Surrogate-model predictions for materials that may not exist (not first-principles results)

ML-r²SCAN run on Au2Al3Ca8 in #65 finished: lowest-energy plasmon = 10 eV
ML-r²SCAN run on Ca2LaAsAu in #64 finished: lowest-energy plasmon = 12 eV
ML-r²SCAN run on CuMn2Mg3HfY3 in #82 finished: lowest-energy plasmon = 13 eV
ML-r²SCAN run on Rh2Pt14ScHf3Y4 in #6 finished: lowest-energy plasmon = 12 eV
ML-r2SCAN+rVV10 run on YN2S in #63 finished: lowest-energy plasmon = 3 eV
ML-r²SCAN run on Ga2Zn4Ag in #2 finished: lowest-energy plasmon = 12 eV
ML-r²SCAN run on AuPd2NiGa2Mg6 in #1 finished: lowest-energy plasmon = 13 eV
ML-r²SCAN run on Al5Sr3 in #194 finished: lowest-energy plasmon = 12 eV
ML-r²SCAN run on InIrHf6 in #200 finished: lowest-energy plasmon = 17 eV
ML-r²SCAN run on MoAuAg2Se4 in #121 finished: lowest-energy plasmon = 15 eV
ML-r²SCAN run on La3P4Sn4 in #71 finished: lowest-energy plasmon = 14 eV
ML-r²SCAN run on Sc2AuGa2 in P4/mbm finished: lowest-energy plasmon = 14 eV
ML-r²SCAN run on InRh8Y3 in #216 finished: lowest-energy plasmon = 10 eV
ML-r²SCAN run on Hf2Co3Si in P63/mmc finished: lowest-energy plasmon = 20 eV
ML-r²SCAN run on Cu3Sc3Si in #12 finished: lowest-energy plasmon = 14 eV
ML-r²SCAN run on NiGa2ZnLa in #119 finished: lowest-energy plasmon = 13 eV